| Crystal | Symmetry | System | Method | Result |
|---|---|---|---|---|
| (0 3 1) Cs2BaP12O26 surface | Amm2, #38 | - | ML-DFT-r2SCAN | DFT-r2SCAN OH adsorption energy 0.66 eV |
| (0 0 1) ScNi4Se surface | C2/m, #12 | - | ML-RPBE | RPBE ΔE_ads(*H) -0.37 eV |
| MgSe | F-43m | (110) surface | ML-DFT-r2SCAN | DFT-r2SCAN H2O adsorption energy -0.99 eV |
| (0 0 1) ScCl5Si surface | P4/mmm, #123 | - | ML-RPBE | RPBE ΔE_ads(*O) 1.45 eV |
| (0 0 1) Ca4As2O surface | I4/mmm, #139 | - | an ML model of the study of adsorption in HSE06 (starting from r2SCAN+rVV10's structures) | ΔE_H* (HSE06) 1.34 eV |
| (0 1 0) NbSeS surface | Pnnm, #58 | - | ML-DFT-r2SCAN | S adsorption energy (r2SCAN) 0.73 eV |
| (1 0 3) Y6Pt2Sn surface | Immm, #71 | - | ML-BEEF-vdW, on RPBE's structures | energy of adsorption E_ad of hydrogen at the BEEF-vdW level -0.97 eV |
| Nb4Al2C | Fd-3m | (111) surface | ML-RPBE | RPBE ΔE_ads(*H) -1.00 eV |
| (20-21) Ta2Ni3Ga surface | P6_3/mmc, #194 | - | ML-RPBE | RPBE ΔE_ads(*O) -1.97 eV |
| (0001) Nb3Mn2C4 surface | P6_3/mmc, #194 | - | an ML model of the study of adsorption in HSE06+D4 (starting from r2SCAN's structures) | energy change on sulfur adsorption using the HSE06 hybrid functional with Grimme's D4 dispersion -1.93 eV |
| (1 0 1) Ti2TaK surface | P4/mmm, #123 | - | ML-RPBE | RPBE ΔE_ads(*H) -0.63 eV |
| (10-11) Zr6C surface | P-31m, #162 | - | ML-DFT-r2SCAN | DFT-r2SCAN OH adsorption energy -2.75 eV |
| Mg2BeZn3As4 | P-3m1 | (0001) surface | an ML model of the study of adsorption in HSE06 (starting from r2SCAN+rVV10's structures) | ΔE_S* (HSE06) -0.03 eV |
| (3 0 -2) SrPt2As2 surface | P2_1/c, #14 | - | ML-RPBE | OH adsorption energy (RPBE) -0.37 eV |
| (1 1 0) ZnAg surface | Pm-3m, #221 | - | ML-RPBE | RPBE ΔE_ads(*N) 1.58 eV |
| (1 1 0) Y3S4 surface | I-43m, #217 | - | an ML model of the study of adsorption in HSE06+D4 (starting from r2SCAN's structures) | adsorption energy E_ads of CH3 calculated using HSE06 with the D4 dispersion correction -0.27 eV |